Rough figures, taken from calculations and perturbed at random

With approximate HSE06, we obtain for a Mg dopant on an Al site neighboring an Al vacancy in sapphire (Al2O3) (remark: Mg_Al–v_Al(0) can rearrange into a lower defect; Mg_Al–v_Al can rearrange into a lower defect; the host may rearrange around v_Al(+1); v_Al can rearrange into a lower defect) an Eb (isolated defects minus complex) for Mg_Al^1- + V_Al^1+ → (Mg_Al-V_Al)^0 of 0.84 eV.